Estimated by a model fitted to DFT

* monoclinic HfO2 (P21/c), 1NN complex of the Hf monovacancy with one N atom in place of a host O atom: ML-HSE06 (remark: shallow levels aren't counted) location of ε(+1/-2) above the valence band edge 2.68 eV